In place of calculations or measurements, all entries below give a machine-learned model's estimate of what the named method would yield. Some random noise has been added.

With the estimated r²SCAN functional, the work of separation (relaxed, with the impurity staying on whichever surface gives the lower energy) for La(001)/Hf-terminated SrHfO3(101) with C at 5.3 atoms per nm² between film and substrate (remark: not checked against measurements) works out to about 1.5 J/m^2.
Result for the Mg(0001)/YF3(010) interface with 6.3 atoms/nm² of C (remark: this method failed a lab check: a work of adhesion's change between two substrates), estimated r2SCAN+rVV10 level, interfacial work of separation: 0.33 J/m^2.
For In(101) on Mo-terminated SrMoO3(001) with 1/2 ML of Cr trapped beneath the film (remark: not checked against measurements), we find the estimated r²SCAN relaxed work of separation (impurity left on the energetically preferred surface) to be 1.6 J/m^2.
At the estimated r2SCAN+rVV10 level, the relaxed separation work (lower of the values for leaving the impurity on the film or on the substrate) for W(110) on Hf-terminated SrHfO3(101) with Cl at an areal density of 12.1 nm^-2 where the two meet (remark: this method failed a lab check: a work of adhesion's change between two substrates) is about 0.76 J/m^2.
